Surrogate-model predictions for known or invented materials (not calculations).

- CuLiSe (space group Pnma), Li_i diffusion, ion charge: 3, path: the easiest: ML-HSE06 on a learned potential's paths migration barrier 0.1 eV
- AcSO (space group C2/m), O migration by the vacancy mechanism, charge: -2, path: the easiest: ML-HSE06 on a learned potential's paths migration barrier 0.9 eV
- SrBa3Rb3KF12 (space group Pm-3m), F diffusion via vacancies, ion charge: -1, path: the easiest: ML-r2SCAN on a learned potential's paths migration barrier 0.3 eV
- YLaLi4As2O2 (space group P4/mmm), Y diffusion via vacancies, ion charge: 3, path: the easiest: ML-r2SCAN on a learned potential's paths migration barrier 2.5 eV
- Cr5MoS4 (space group I4/m), S migration by the vacancy mechanism, path: the easiest: ML-r2SCAN on a learned potential's paths migration barrier 1.6 eV
- ordered In0.25Al0.75Sb (space group P-43m), Al diffusion via vacancies, ion charge: 3, path: the easiest: ML-HSE06 on a learned potential's paths migration barrier 1.8 eV
- zinc orthogermanate (Zn2GeO4) (space group Pnma), Zn diffusion via vacancies, ion charge: 2, path: the easiest: ML-r2SCAN on a learned potential's paths migration barrier 0.8 eV
- Zn2LiBS4 (space group Pmc2_1), Zn_i diffusion, ion charge: 2, path: the easiest: ML-r2SCAN on a learned potential's paths migration barrier 0.4 eV
- CdV2O6 (space group C2/m), Cd migration by the interstitial mechanism, charge: 2, path: the easiest: ML-r2SCAN on a learned potential's paths migration barrier 0.4 eV
- Hf2FeB (space group P6_222), Hf diffusion via vacancies, path: the easiest: ML-r2SCAN on a learned potential's paths migration barrier 1.7 eV
- ordered Zr0.5Ti0.5O2 (space group P2_1/c), O diffusion via vacancies, ion charge: -2, path: the easiest: ML-r2SCAN on a learned potential's paths migration barrier 0.9 eV
- RhInBa2O5 (space group P6_3/mmc), Ba diffusion via vacancies, ion charge: 2, path: the easiest: ML-r2SCAN on a learned potential's paths migration barrier 1.9 eV
- Cu8OSe7 (space group F-43m), Cu migration by the vacancy mechanism, charge: 2, path: the easiest: ML-r2SCAN on a learned potential's paths migration barrier 0.5 eV
- ZnLi2SeS (space group R3m), Se_i diffusion, ion charge: 1, path: the easiest: ML-HSE06 on a learned potential's paths migration barrier 0.3 eV
- CaZn7O8 (space group P3m1), O migration by the interstitial mechanism, path: the easiest: ML-r2SCAN on a learned potential's paths migration barrier 1.0 eV
- ordered BeTe0.125Se0.875 (space group F-43m), Be_i diffusion, ion charge: 2, path: the easiest: ML-r2SCAN on a learned potential's paths migration barrier 0.5 eV
- Mo3VC4 (space group I4/mmm), C diffusion via vacancies, path: the easiest: ML-r2SCAN on a learned potential's paths migration barrier 2.2 eV
- MoIn2MgO6 (space group R3), O diffusion via vacancies, ion charge: -2, path: the easiest: ML-HSE06 on a learned potential's paths migration barrier 0.9 eV
- Cr4Nb4PrB (space group P1), Cr_i diffusion, path: the easiest: ML-HSE06 on a learned potential's paths migration barrier 0.7 eV
- dimagnesium titanate (Mg2TiO4) (space group F-43m), Ti diffusion via vacancies, ion charge: 3, path: the easiest: ML-r2SCAN on a learned potential's paths migration barrier 2.1 eV
- Si10W3Au2 (space group P6_3/mmc), Si diffusion via vacancies, path: the easiest: ML-r2SCAN on a learned potential's paths migration barrier 0.6 eV
- AlCd2AgS4 (space group Pmn2_1), Ag diffusion via vacancies, ion charge: 1, path: the easiest: ML-r2SCAN on a learned potential's paths migration barrier 1.1 eV
- YSb3Se6 (space group P21/c), Sb migration by the interstitial mechanism, charge: 2, path: the easiest: ML-r2SCAN on a learned potential's paths migration barrier 0.6 eV
- GaTi7N8 (space group Fm-3m), N migration by the vacancy mechanism, path: the easiest: ML-r2SCAN on a learned potential's paths migration barrier 3.2 eV
- barium titanium oxide (BaTiO3) (space group R3m), O diffusion via vacancies, ion charge: -2, path: the easiest: ML-HSE06 on a learned potential's paths migration barrier 0.5 eV
- Sc18B12Os5C19 (space group Pm), B diffusion via vacancies, path: the easiest: ML-r2SCAN on a learned potential's paths migration barrier 2.7 eV
- Cu2SiTe3 (space group Cmc2_1), Cu diffusion via vacancies, ion charge: 1, path: the easiest: ML-HSE06 on a learned potential's paths migration barrier 0.7 eV
- HgMg3Te4 (space group P-43m), Mg migration by the interstitial mechanism, charge: 2, path: the easiest: ML-HSE06 on a learned potential's paths migration barrier 0.8 eV
- Ir9ZrHf2 (space group P4/mmm), Ir_i diffusion, path: the easiest: ML-r2SCAN on a learned potential's paths migration barrier 0.7 eV
- Ba6InCrB6O18 (space group R-3), Ba diffusion via vacancies, ion charge: 2, path: the easiest: ML-HSE06 on a learned potential's paths migration barrier 1.6 eV
- ordered InAs0.25P0.75 (space group Pmn2_1), P diffusion via vacancies, ion charge: -3, path: the easiest: ML-r2SCAN+rVV10 on a learned potential's paths migration barrier 1.7 eV
- C6H11N7O4 (space group P-1), C diffusion via vacancies, ion charge: 3, path: the easiest: ML-r2SCAN on a learned potential's paths migration barrier 1.2 eV